Estimates from a network trained on simulations (not first-principles results)

Task: estimate the ML-RPBE result for the (01-12) surface of Mg3TlH in R-3.
Answer: H adsorption energy (RPBE) -0.09 eV

Task: estimate the ML-RPBE result for the (10-11) surface of Ca3Mg2Sc3Ga20Pt13 in P3m1.
Answer: N adsorption energy (RPBE) -0.05 eV

Task: estimate the ML model of the study of adsorption in HSE06+D4 (starting from r2SCAN's structures) result for the (11-1) surface of Hf2PdGa3 in Cm.
Answer: E_ads(S) from HSE06+D4 -2.75 eV

Task: estimate the ML model of the study of adsorption in HSE06+D4 (starting from r2SCAN's structures) result for the (001) surface of Sr2Pt2Bi in C2/c.
Answer: HSE06-D4 adsorption energy of OH -1.37 eV